Estimates, from a fitted model

# ML-estimated energy of formation [eV/at.]
Ta₁.₈₈H₀.₉₄Nb₀.₁₂ is -0.12
Nd0.6La0.4ScO3 is -3.9
NiH₂ is 0.01
CsSrI₃ is -1.9
CsCo₂Cl₅ is -1.4
As2Cr3Cs6O17Tb3 is -2.5
P₂N is -0.04
RbGa3BrCl13 is -1.3
FeAu₂ is 0.03
YTi is -0.04
C2/c ZrI4 is -1.0
Na₆W₂O₉ is -2.2
orthorhombic Tm₂Ni₂O₅ (Pna2₁, No. 33) is -2.7
EuGe₂ is -0.62
La₃AlO₇ is -3.6
Cd₂SO₅ is -1.6
MoBr₆ is -0.53
BiAu₂I₃Cl₆ is -0.47
LiAu7 is -0.12
CsNaO is -1.3
C8Hf7 is -1.0
WAu is 0.19
Si₃Mo is -0.35
SrCe₀.₉Y₀.₁O₂.₉₇₅ is -3.5
BaH₄SO₆ is -1.8
DyOF is -4.2
Ta₂H₁₅I₇N₆ is -0.53
Ca3Ga2S6 is -1.7
cubic Rh₂OGa (Fm3̄m, No. 225) is -0.9
LiPd₃ is -0.27
hexagonal EuMo₂ (P6₃/mmc, No. 194) is 0.10
Cr₄C is -0.10